Surrogate-model predictions

Q: What does ML-estimated HSE06 hybrid DFT give for Ge on Si's site next to Se on C's site in 4H-SiC (space group P63mc) (remark: shallow levels aren't counted)?
A: The donor level (+1/0) above Ev is 2.55 eV.

Task: estimate the ML-estimated HSE06 hybrid DFT result for C on O's site next to Na on Si's site in HfSiO4 (space group I41/amd) (remark: shallow levels aren't counted).
Answer: double donor level (+2/+1) above Ev 2.8 eV

Task: estimate the ML-estimated HSE06 hybrid DFT result for the zinc–cobalt complex (Zn_Ga–Co_i) in zinc-blende AsGa.
Answer: binding energy of the complex (Zn_Ga^{-1} + Co_i^{+1} → (Zn_Ga-Co_i)^{0}, positive if bound) 0.45 eV

Task: estimate the ML-estimated HSE06 hybrid DFT result for migration of the niobium interstitial in diamond-cubic Si (space group Fd-3m) (q = +3).
Answer: migration barrier 1.72 eV

Q: What does ML-predicted HSE06 hybrid DFT give for the boron–carbon complex (B_Ga–C_i) in wurtzite GaN (space group P6_3mc) (remark: shallow levels aren't counted)?
A: The acceptor level (0/-1) above Ev is 3.11 eV.

Task: estimate the ML-HSE06 hybrid DFT result for the lutetium–copper complex (Lu_Al–Cu_i) in alpha-Al2O3 (space group R-3c).
Answer: binding energy of the complex (Lu_Al^{0} + Cu_i^{+2} → (Lu_Al-Cu_i)^{+2}, positive if bound) 0.19 eV

Task: estimate the surrogate HSE06 hybrid DFT result for the chlorine–chromium complex (Cl_i–Cr_i) in w-AlN.
Answer: binding energy of the complex (neutral defects, positive if bound) 1.96 eV

Q: What does estimated HSE06 hybrid DFT give for the rhenium–tantalum complex (Re_Zr–Ta_Hf) in HfO4Zr (space group Pc) (ordered alloy) (remark: shallow levels aren't counted)?
A: The transition level (-5/-6) above Ev is 5.55 eV.

Q: What does ML-estimated HSE06 hybrid DFT give for the silicon–nickel complex (Si_O–Ni_i) in ferroelectric orthorhombic HfO2?
A: The binding energy of the complex (Si_O^{+3} + Ni_i^{+1} → (Si_O-Ni_i)^{+4}, positive if bound) is 1.04 eV.

Task: estimate the ML-estimated HSE06 hybrid DFT result for I on O's site next to Se on O's site in alpha-quartz SiO2 (space group P3221).
Answer: binding energy of the complex (neutral defects, positive if bound) 0.46 eV

Q: What does ML-HSE06 hybrid DFT give for the selenium–titanium complex (Se_O–Ti_Zr) in m-O2Zr?
A: The binding energy of the complex (neutral defects, positive if bound) is 0.63 eV.

Task: estimate the surrogate r2SCAN meta-GGA result for Sr migration by the vacancy mechanism in Ga2O3 (space group C2/m) (β-phase, on Ga's site, paired with a vacancy of Ga, charge -4).
Answer: migration barrier 2.4 eV